Estimates, from a fitted model

Columns: ML-estimated bandgap [eV]; ML-estimated formation energy [eV/atom]; ML-estimated hardness [gigapascals]; ML-estimated point of fusion [K]
Al3.2Ga0.8GeC4: 2.2 -0.09 9.5 1712
K2Al2.4Sn0.6NaSe6: 2.6 -1.2 1.40 1010
C4S2IN2Br: 2.8 0.34 1.42 482
Nd0.04Sm0.96ZnAsO: 1.9 -2.0 5.5 1845
NaNb3(InO3)4: 3.0 -2.3 9.2 1652
La25GaO39: 5.5 -3.7 6.0 2329
Cd0.985Al0.015S: 2.5 -0.78 1.19 1650
Cs5As5Se12: 1.7 -0.66 0.60 704
TbEuCuS3: 1.8 -1.9 2.30 1523
Na0.1Li0.9Gd3Cl2O4: 5.7 -3.4 4.00 1890
K2BaAs2S6: 2.6 -1.0 0.96 878
Cs4CuBi2Cl12: 2.1 -1.6 1.04 773
Si0.08Te0.1Sr0.9Se0.92: 2.9 -2.1 2.28 1772
V0.9Ag2P0.1I3O11: 2.4 -0.70 2.39 701
Ca9In6H4O20: 4.3 -2.4 5.8 1766
AlSi4Ag13O16: 2.3 -1.5 3.37 1178